Approximate values from a learned model for possibly hypothetical materials

ML-DFT (r2SCAN) gives Sr₂LuIn₂SnHg [P6₃mc, No. 186] a unscreened plasma energy of free electrons of 2.47 eV.
ML-DFT (r2SCAN) gives La₂CoAuN [P4/mmm, No. 123] a formation energy with spin-orbit coupling of -0.86 eV/atom.
ML-r2SCAN+U gives SmYO₃ [Pnma, No. 62] (calculated at 300 K) a frequency below which heat is carried (50%) of 63.6 cm-1.
ML-DFT (r2SCAN) predicts that Na₂ZnGeSe₄ [I4̄2m, No. 121] (calculated at 300 K) has a lattice thermal conductivity of 1.02 W/(m K).
ML-DFT (r2SCAN) gives FAg₄ [C2/m, No. 12] a hydrostatic bulk modulus of 95 GPa.
ML-r2SCAN+rVV10 predicts that a neutral Fr vacancy in FrLiZnPo2 [P21/c] has a change of the net moment by a vacancy of 0.107 μB.
ML-r2SCAN+U gives monocalcium gallate (211) [Imma, No. 74] (from the bulk band edges) an electron affinity of 3.10 eV.
ML-DFT (r2SCAN) predicts that Zr₆MoIr₅ [P6₁22, No. 178] has an elastic constant (C12) of 153 GPa.
ML-DFT (r2SCAN) predicts that BaInGaNi [P2₁/c, No. 14] has a transverse sound speed of 1.88 km/s.
ML-hybrid DFT (HSE06) gives Cs₃Ca₂Br₂F₅ [I4/mmm, No. 139] an estimated least direct gap of 6.56 eV.
ML-DFT (r2SCAN) predicts that Ca5Cu2Ga5 [C2/m] has a reflectance (dip in reflectance) of 49.0 %.
ML-DFT (r2SCAN) predicts that ordered BeSe₀.₈S₀.₂ [Immm, No. 71] has an estimated gap slope with log volume of 2.12 eV.
ML-DFT (r2SCAN) predicts that a neutral Zr vacancy in Zn2ZrIn [Fm-3m] has a change of the net moment by a vacancy of 0.000 μB.
ML-DFT (r2SCAN) gives Ba₆Al₁₀Zn₉Pd₂ [Cm, No. 8] a Debye temperature of 270 K.
ML-r2SCAN+SOC predicts that Ag₂MgSe₂ [P4₃2₁2, No. 96] has a r2SCAN gap with the coupling of 0.98 eV.
ML-DFT (r2SCAN) gives LiMnCo2 [P6222] a largest atomic moment of 3.62 μB.